{"formula": "a-Nb2O5–Ta2O5–TiO2 (59 mol% Nb2O5, 31.4 mol% Ta2O5, 9.5 mol% TiO2)", "xc": "ML-r²SCAN+rVV10", "remark": "a learned potential made the glass", "formation energy [eV/atom]": -2.91}
{"formula": "W41Hf31Ir16P12 metallic glass (at.%)", "xc": "ML-r2SCAN", "remark": "a learned potential made the glass", "formation energy [eV/atom]": -0.23}
{"formula": "a-Si0.93Y0.07O0.79N0.79", "xc": "ML-r²SCAN+rVV10", "remark": "a learned potential made the glass", "formation energy [eV/atom]": -1.98}
{"formula": "amorphous Co49Te32Hf19 oxide", "xc": "ML-r²SCAN+rVV10", "remark": "a learned potential made the glass", "formation energy [eV/atom]": -1.96}